Rb2Ba5Na3As5S15 (P21/m) by ML-r2SCAN+rVV10 -> hole mass 2.7 m_e
B5 Sc3 Si1 (Amm2) by ML-r2SCAN, quasi-harmonic to first order -> mean linear thermal expansion at 300 K by r2SCAN 7 10⁻⁶/K
Ba0.5Ca0.5HfO3/SrHfO3 on KTaO3(001) by an ML model of a dielectric-dependent hybrid + spin-orbit coupling (remark: this method failed a lab check) -> electron barrier from the first layer into the second 0.3 eV
AlAs1−xSbx (x = 0.4375)/GaSb interface, pseudomorphic on InP(001) by ML-HSE06 + spin-orbit coupling (remark: this method failed a lab check) -> electron barrier from the first layer into the second 0.1 eV
Ag1 C1 Fe1 La2 (P4/mmm), (201)-oriented surface by ML-DFT (r2SCAN) -> adsorption energy of H by r2SCAN -0.8 eV
film of CuScO2(11-22) [P6_3/mmc] on CdSe(11-20) [P6_3mc], coincidence cell 2 by ML-r2SCAN+rVV10 with HSE06 band edges -> valence offset (film less substrate) 0.1 eV
Al5 As1 Ba4 O12 Si1 (I-4), (110)-oriented surface by ML-DFT (r2SCAN) -> ionization potential 3.0 eV
a-C-La-H (38 at.% La and 8 at.% H, balance C, 2.418 g/cc) by ML-r2SCAN+rVV10 (remark: a learned potential made the glass) -> formation energy -0.2 eV/atom
P2 Pd5 Pt2 (P-31m) by ML-DFT (LDA) -> bulk modulus 218 GPa
GeS2 (germanium(IV) sulfide) (Fdd2), boron substitutional on germanium, in the growth limit that most favours this defect by ML-r2SCAN+rVV10 with HSE06 band edges (remark: further charges may be stable) -> formation energy with Fermi level in mid gap 0.7 eV
CuZn(SO3)2 (P21/c) by ML-DFT (r2SCAN) -> hole mass 8 m_e
Ba2 O7 Ta2 (Imma) by ML-DFT (r2SCAN) -> mean electron effective mass 0.8 electron masses